Estimated by a model fitted to DFT

formula & theory & remark & work of separation W$_{sep}$ [J/m2] \\
\hline
Ni$_{3}$S$_{2}$(10$\bar{1}$1)/BaMoO$_{3}$(100) & estimated r2SCAN+rVV10 & - & 1.67 \\
HfSiS(001)/CdCN$_{2}$(01$\bar{1}$2) & estimated r2SCAN+rVV10 & this method failed a lab check: work of separation & 0.69 \\
NbAs(101)/cubic CsPbBr$_{3}$(110) & estimated r2SCAN+rVV10 & this method failed a lab check: work of separation & 0.85 \\
Cr(100)/V$_{3}$B$_{4}$(001) & estimated r2SCAN+rVV10 & - & 6.37 \\
Cu$_{3}$Ge(100)/Al(111) & estimated r2SCAN+rVV10 & - & 2.16 \\
Au(111) in contact with Al-terminated Ta$_{2}$AlC(0001) & estimated r2SCAN+rVV10 & this method has passed no lab check, and failed one on pairs that react & 3.28 \\
Pm-3m LaB6(111) on P6/mmm ThIr5(0001) & estimated r2SCAN+rVV10 & - & 3.71 \\
Sr$_{2}$In$_{2}$O$_{5}$(100)/ZnTe(110) & estimated r2SCAN+rVV10 & - & 1.56 \\
TmIn$_{3}$(110)/Pd(111) & estimated r2SCAN+rVV10 & - & 3.39 \\
Ta$_{2}$Se(001)/Cu$_{3}$Sn(001) & estimated r2SCAN+rVV10 & - & 0.58 \\
Pm-3n V3Ge(111) on R-3m Pt3Te4(0001) & estimated r2SCAN+rVV10 & - & 2.73 \\
Be(0001) in contact with WO$_{3}$(010) & estimated r2SCAN+rVV10 & this method failed a lab check: a work of adhesion's change between two substrates & 1.58 \\
CuInO$_{2}$(11$\bar{2}$0)/NaRhO$_{2}$(0001) & estimated r2SCAN+rVV10 & - & 1.19 \\
SrMg(111)/TiPtGe(110) & estimated r2SCAN+rVV10 & this method failed a lab check: work of separation & 2.31 \\
Hf(0001)/AlP(100) & estimated r2SCAN+rVV10 & this method failed a lab check: work of separation & 3.02 \\
Ba(110) in contact with HfC(001) & estimated r2SCAN+rVV10 & this method has passed no lab check, and failed one on pairs that react & 1.26 \\
Na(110) in contact with MoN-terminated MoN(11$\bar{2}$0) & estimated r2SCAN+rVV10 & this method has passed no lab check, and failed one on pairs that react & 1.23 \\
V$_{3}$Ge(110)/VB$_{2}$(10$\bar{1}$2) & estimated r2SCAN+rVV10 & - & 5.53 \\
Fe$_{2}$B(101)/Ta$_{2}$Se(001) & estimated r2SCAN+rVV10 & - & 0.98 \\
Ti$_{6}$O(10$\bar{1}$0)/AlN(10$\bar{1}$0) & estimated r2SCAN+rVV10 & this method failed a lab check: work of separation & 3.07 \\
SmRh(110)/Y$_{2}$C(10$\bar{1}$4) & estimated r2SCAN+rVV10 & - & 2.19 \\
Ag(001) on CaMoO4(112) (scheelite structure) & estimated r2SCAN+rVV10 & this method failed a lab check: a work of adhesion's change between two substrates & 0.59 \\
YNiBi(100)/Ca$_{4}$Bi$_{2}$O(001) & estimated r2SCAN+rVV10 & - & 1.49 \\
Y$_{4}$C$_{5}$(100)/MgGeP$_{2}$(100) & estimated r2SCAN+rVV10 & this method failed a lab check: work of separation & 1.39 \\
cubic C(110)/Si$_{2}$CN$_{4}$(100) & estimated r2SCAN+rVV10 & - & 2.38 \\
KErTe$_{2}$(11$\bar{2}$0)/AgScSe$_{2}$(10$\bar{1}$0) & estimated r2SCAN+rVV10 & - & 0.75 \\
GdScO$_{3}$(110)/AlGaN$_{2}$(100) [wurtzite (11-20)] & estimated r2SCAN+rVV10 & - & 2.58 \\
Pm-3m Ti3AlC(100) on Pnnm RuSb2(101) & estimated r2SCAN+rVV10 & this method failed a lab check: work of separation & 2.93 \\
NiAl(111)/MgAl$_{2}$Se$_{4}$(0001) & estimated r2SCAN+rVV10 & this method failed a lab check: work of separation & 1.17 \\
TmAu(100)/ZnGa$_{2}$S$_{4}$(100) & estimated r2SCAN+rVV10 & this method failed a lab check: work of separation & 2.09 \\
NaYS$_{2}$(10$\bar{1}$1)/RbHoS$_{2}$(11$\bar{2}$0) & estimated r2SCAN+rVV10 & - & 0.7 \\
Ti$_{3}$InN(111)/Ti$_{2}$AlN(0001) & estimated r2SCAN+rVV10 & - & 4.99 \\